Estimated by a model fitted to DFT

Crystal & Method & Remark & Work of separation [J/m²] \\
\hline
AgInSe$_{2}$(101) [I-42d] with an ErMg(110) [Pm-3m] overlayer & ML-r2SCAN+rVV10 & this method failed a lab check: work of separation & 2.15 \\
YSb(100) [Fm-3m] with a NbSe$_{2}$(0001) [P6$_{3}$/mmc] overlayer & ML-r2SCAN+rVV10 & - & 0.72 \\
RuP$_{2}$(101) [Pnnm] with a Pt$_{2}$Si(100) [I4/mmm] overlayer & ML-r2SCAN+rVV10 & this method failed a lab check: work of separation & 2.58 \\
Sc(0001) on CaF2(111) (fluorite structure) & ML-r2SCAN+rVV10 & this method failed a lab check: a work of adhesion's change between two substrates & 0.75 \\
Cu$_{3}$Sn(021) [Pmmn] with a TiSi$_{2}$(001) [Cmcm] overlayer & ML-r2SCAN+rVV10 & - & 2.29 \\
K$_{2}$S(111) [Fm-3m] with a TaB$_{2}$(0001) [P6/mmm] overlayer & ML-r2SCAN+rVV10 & this method failed a lab check: work of separation & 0.54 \\
AgCu$_{2}$PS$_{4}$(010) [Pmn2$_{1}$] with a GeSb$_{2}$Te$_{4}$(0001) [R-3m] overlayer & ML-r2SCAN+rVV10 & - & 0.32 \\
Rb$_{2}$O(111) [Fm-3m] with an Al(111) [Fm-3m] overlayer & ML-r2SCAN+rVV10 & this method failed a lab check: work of separation & 0.42 \\
CaF$_{2}$(110) [Fm-3m] with a CuNbO$_{3}$(110) [C2/m] overlayer & ML-r2SCAN+rVV10 & - & 0.73 \\
Ti$_{3}$SiC$_{2}$(0001) [P6$_{3}$/mmc] with a HfW$_{2}$(100) [Fd-3m] overlayer & ML-r2SCAN+rVV10 & - & 5.2 \\
Ru$_{2}$Si(001) [Pnma] with a MgPd(110) [Pm-3m] overlayer & ML-r2SCAN+rVV10 & - & 2.92 \\
Pt(110) [Fm-3m] with a CuAu(101) [P4/mmm] overlayer & ML-r2SCAN+rVV10 & - & 3.32 \\
MgAl$_{2}$C$_{2}$(0001) [P-3m1] with a Ti(0001) [P6$_{3}$/mmc] overlayer & ML-r2SCAN+rVV10 & this method failed a lab check: work of separation & 2.62 \\
P3m1 CuScS2(11-20) on I-4 ZnIn2Te4(001) & ML-r2SCAN+rVV10 & - & 1.04 \\
SnSe(010) [Cmcm] with a Ta(100) [Im-3m] overlayer & ML-r2SCAN+rVV10 & this method failed a lab check: work of separation & 2.8 \\
MgCu$_{2}$(111) [Fd-3m] with a Mo(110) [Im-3m] overlayer & ML-r2SCAN+rVV10 & - & 3.77 \\
PtCoO$_{2}$(01-12) [R-3m] with a Tb(0001) [P6$_{3}$/mmc] overlayer & ML-r2SCAN+rVV10 & - & 4.15 \\
Bi(0001) on top of Mg-ended MgB$_{2}$(0001) (aluminium diboride type) & ML-r2SCAN+rVV10 & this method has passed no lab check, and failed one on pairs that react & 0.98 \\
Hf(0001) on top of Mo-ended SrMoO$_{3}$(001) (cubic perovskite type) & ML-r2SCAN+rVV10 & this method has passed no lab check, and failed one on pairs that react & 3.79 \\
C2/m Ni3Sn4(20-1) on P6/mmm YSi2(11-20) & ML-r2SCAN+rVV10 & - & 2 \\
Li$_{3}$Sb(111) [Fm-3m] with a Th(111) [Fm-3m] overlayer & ML-r2SCAN+rVV10 & this method failed a lab check: work of separation & 0.96 \\
BaAgSb(10-10) [P6$_{3}$/mmc] with an Ir(111) [Fm-3m] overlayer & ML-r2SCAN+rVV10 & this method failed a lab check: work of separation & 1.75 \\
Zr(0001) on top of Ta-ended TaB$_{2}$(0001) (aluminium diboride type) & ML-r2SCAN+rVV10 & this method has passed no lab check, and failed one on pairs that react & 4.78 \\
CdF$_{2}$(111) [Fm-3m] with a Ta$_{5}$N$_{6}$(0001) [P6$_{3}$/mcm] overlayer & ML-r2SCAN+rVV10 & this method failed a lab check: work of separation & 2.55 \\